{"formula": "KTl5In6O12", "sg": "I-42m", "case": "(103) surface", "xc": "ML-r2SCAN+rVV10", "ionization potential [eV]": 4.63}
{"formula": "barium dititanate (10-1)/boron phosphide (110)", "xc": "ML-r2SCAN+rVV10 with HSE06 band edges", "VBO (film − the substrate) [eV]": -2.36}
{"formula": "rhombohedral lithium tantalum niobium oxide Li₂TaNbO₆", "sg": "R3, No. 146", "case": "Au replacing Ta", "xc": "ML-hybrid DFT (HSE06)", "remark": "further charges may be stable", "donor level (1+/0) above Ev [eV]": 1.35}
{"formula": "hexagonal scandium indium oxide ScInO₃", "sg": "P6₃cm, No. 185", "case": "(11-20) surface", "xc": "ML-DFT (r2SCAN)", "ionization potential [eV]": 6.26}
{"formula": "monoclinic erbium iridium oxide Er₅Ir₂O₁₂", "sg": "C2/m, No. 12", "case": "(201) surface", "xc": "ML-DFT (r2SCAN)", "vacuum work function [eV]": 5.09}
{"formula": "Nb5Ge", "sg": "Cmmm", "case": "(131) surface", "xc": "ML-DFT (r2SCAN)", "surface energy γ [J/m2]": 2.10}
{"formula": "orthorhombic cerium manganese oxide Ce₂MnO₄", "sg": "Cmce, No. 64", "case": "neutral vacant O site, O-rich", "xc": "ML-DFT (r2SCAN)", "ΔEf [eV]": 5.76}
{"formula": "tetragonal Sr-V-Bi-Pd compound SrVBiPd", "sg": "I-4m2, No. 119", "xc": "ML-r2SCAN+rVV10", "bulk elastic modulus [GPa]": 58}